Estimated by a model fitted to DFT

Formula; Functional; Remark; Work of separation [J/m²]
Ca(111) on LaPO4(001) (monazite structure); ML-predicted r2SCAN+rVV10; this method failed a lab check: a work of adhesion's change between two substrates; 1